Approximate values from a learned model for materials that may not exist (not first-principles results):

We ran ML-r2SCAN on Cr₅Si₃(010) surface (space group Ama2, orthorhombic) and found that its adsorption energy of O by r2SCAN is -1.56 eV.
When a neutral C vacancy in LaCuC (space group C2/m) (C-rich) is calculated with ML-r2SCAN, the formation energy is 1.75 eV.
When monolayer Bi2Se3 on graphite is calculated with ML-r2SCAN+rVV10, the unrelaxed work of separation is 0.27 J/m².
When half-Heusler DyPtSb(110) surface is calculated with ML-r2SCAN+rVV10, the work function is 3.73 eV.
We ran an ML model of a dielectric-dependent hybrid + spin-orbit coupling on the Ba₀.₅Ca₀.₅Zr₀.₇₅Ge₀.₂₅O₃/NaNbO₃ heterojunction grown on AgNbO₃(001) (remark: this method failed a lab check) and found that its electron barrier from the first layer into the second is -2.19 eV.
When the Ga₀.₂₅In₀.₇₅P/GaP₀.₀₆₂₅As₀.₉₃₇₅ heterojunction grown on GaAs(001) is calculated with ML-HSE06 + spin-orbit coupling (remark: this method failed a lab check), the hole barrier from the first layer into the second is -0.35 eV.
We ran ML-r2SCAN+rVV10 with HSE06 band edges on a Mg(0001) contact to 1L-PtS₂ (remark: this method failed a lab check) and found that its electron barrier is 1.24 eV.
We ran ML-r2SCAN+rVV10 on Hf₄Zr₃N₂ (space group C2, monoclinic) and found that its formation energy is -0.94 eV/atom.
When Sn(100) on top of LiCl(001) (rock salt type) is calculated with ML-r2SCAN+rVV10 with HSE06 band edges, the electron barrier is 4.02 eV.
We ran ML-r2SCAN+rVV10 on a stack of two Sb₂O₃ monolayers (remark: this method failed a lab check) and found that its work of separation is 0.349 J/m².
When Sr₃AlN₃ (space group Cmce, orthorhombic) (absolute temperature 300 K) is calculated with ML-r2SCAN+rVV10, the isotopically pure lattice thermal conductivity is 3.3 W/(m K).
We ran ML-r2SCAN on amorphous germanium-arsenic-tellurium (5 at.% Ge, 15 at.% As and 80 at.% Te) (remark: a learned potential made the glass) and found that its static dielectric constant is 32.1.
When a Nb₂CS₂ contact to 1L-PbI₂ is calculated with ML-r2SCAN+rVV10 with HSE06 band edges (remark: this method failed a lab check), the electron barrier is 1.57 eV.
We ran ML-HSE06 on CrPMoO₇(011) surface (space group P-1, triclinic) (from the bulk band edges) and found that its ionization energy is 9.11 eV.
When the β-Ga₁.₅Al₀.₅O₃/β-Al₀.₂₅In₀.₂₅Ga₁.₅O₃ heterojunction grown on β-Al₀.₇₅In₀.₂₅GaO₃(−201) is calculated with an ML model of a dielectric-dependent hybrid + spin-orbit coupling (remark: this method failed a lab check), the electron barrier from the first layer into the second is -0.21 eV.
When NaCdPO₄ (space group Pnma, orthorhombic) is calculated with ML-r2SCAN, the electronic permittivity is 2.80.
When Cr(110) on SnO2(101) (rutile structure) is calculated with ML-r2SCAN+rVV10 (remark: this method failed a lab check), the work of separation is 3.72 J/m².
When Na₂W₂O₇(121) surface (space group Ima2, orthorhombic) is calculated with ML-r2SCAN, the ionization energy is 6.72 eV.
When MnNi₂CdP₂ (space group I-42d, tetragonal) is calculated with ML-r2SCAN, the estimated band gap is 0.00 eV.
We ran ML-r2SCAN+rVV10 with HSE06 band edges on Mg₂Ge(110) on Sr₃BiN(110) and found that its valence offset (film less substrate) is -0.15 eV.
We ran ML-r2SCAN on a neutral V_Bi center in Ba₉Cd₆Bi₂SbO₁₈ (space group R3m, rhombohedral) (Bi-rich regime) and found that its formation energy is -0.02 eV.
We ran ML-r2SCAN+rVV10 on the Zr_Sr + Sr_Zr antisite pair in Sr₆ZrSe₈ (space group Fm-3m, cubic) (charge: 0) and found that its energy to exchange two nearby atoms is 1.87 eV.
When a film of IrMo on ZrO₂ is calculated with ML-r2SCAN (remark: a learned potential made the glass), the unrelaxed work of separation is 2.97 J/m².
We ran ML-r2SCAN on Sr2Ca2GeSi (space group P-6m2) and found that its formation energy is -0.55 eV/atom.
We ran ML-r2SCAN with HSE06's shift on a-Al-B-Ba-Si-O (cation ratio Al:B:Ba:Si = 49:24:16:11) (remark: a learned potential made the glass; this method failed a lab check) and found that its estimated Tauc gap is 6.24 eV.
We ran ML-r2SCAN on crystalline RuZrC2 on amorphous HfO2 with 4.5 O/nm² between them (remark: a learned potential made the glass; this method failed a lab check) and found that its effective work function is 3.91 eV.
When Rb₆Mn₂ZrO₂F₁₀ (space group I4/mmm, tetragonal) is calculated with ML-PBEsol+U (remark: without LO-TO splitting), the highest zone-center phonon frequency is 612 cm-1.
We ran ML-r2SCAN on TiRhIr (space group P-1) and found that its formation energy is -0.74 eV/atom.
We ran ML-r2SCAN+U on NaTi₇Au₇O₂₄(SeO₄) (space group P1, triclinic) and found that its formation energy is -1.78 eV/atom.
We ran ML-RPBE on ScAl₃GaP₅(110) surface (space group Cmc2₁, orthorhombic) and found that its adsorption energy of S by RPBE is -0.39 eV.
When CdSiO₃ (space group Pnn2, orthorhombic) is calculated with ML-PBEsol, the estimated band gap is 2.40 eV.
When SrPdGa₂ (space group Cmcm, orthorhombic) is calculated with ML-r2SCAN, the plasma frequency is 4.74 eV.